Estimates for ideal, clean interfaces

cubic ScSb(100) on a cubic Laves phase HfMo2(110) substrate
functional: ML-r2SCAN+rVV10
interface separation energy: 2.5 J/m2

hcp Lu(0001) on a cubic Ca(100) substrate
functional: ML-r2SCAN+rVV10
interface separation energy: 1.6 J/m2

orthorhombic K2S3(100) on an orthorhombic Ca2Si(001) substrate
functional: ML-r2SCAN+rVV10
interface separation energy: 1.6 J/m2

Cmcm NbB(010) on Fm-3m Pd(111)
functional: ML-r2SCAN+rVV10
interface separation energy: 5.2 J/m2

cubic Si(100) on a trigonal Ho2O2Se(0001) substrate
functional: ML-r2SCAN+rVV10
interface separation energy: 1.2 J/m2

CsCl-type HoHg(110) on a cubic Mo3Ga(110) substrate
functional: ML-r2SCAN+rVV10
interface separation energy: 3.4 J/m2

cementite-type Cr3C(011) on an orthorhombic Ru2Si(001) substrate
functional: ML-r2SCAN+rVV10
interface separation energy: 5.2 J/m2

P63/mmc Er(10-10) on P-62m Pd2Si(10-10)
functional: ML-r2SCAN+rVV10
interface separation energy: 3.6 J/m2

tetragonal Ti5Se4(110) on a cementite-type Cr3C(010) substrate
functional: ML-r2SCAN+rVV10
interface separation energy: 2.9 J/m2

Fm-3m Pb(100) on P63/mmc Ti2InN(0001)
functional: ML-r2SCAN+rVV10
interface separation energy: 2.5 J/m2

hexagonal NbAu2(10-10) on an ε-ZnO2H2(010) substrate
functional: ML-r2SCAN+rVV10
remark: this method failed a lab check: work of separation
interface separation energy: 2.3 J/m2

monoclinic Ba2Bi2O5(10-1) on a rhombohedral RbNdSe2(0001) substrate
functional: ML-r2SCAN+rVV10
interface separation energy: 0.7 J/m2

β-WP2(010) on a face-centered cubic Ag(110) substrate
functional: ML-r2SCAN+rVV10
interface separation energy: 1.5 J/m2

L12 NbIr3(111) on a hcp Os(0001) substrate
functional: ML-r2SCAN+rVV10
interface separation energy: 6.5 J/m2